Y6ZnGe2S14 in No. 143, lithium interstitial defect (Li_i) by ML-r²SCAN+rVV10 with HSE06 band edges (remark: further charges may be stable) → E(+/0) - E_VBM 2.80 eV
LiCl (001)/Os (0001) interface by ML-r²SCAN+rVV10 (remark: this method failed a lab check) → work of separation 0.46 J/m^2